Machine-learning estimates, not calculations

W (110) [Im-3m]/cubic YP (100) was studied in ML-r2SCAN+rVV10, where its work of separation W_sep equals 2.64 J m-2.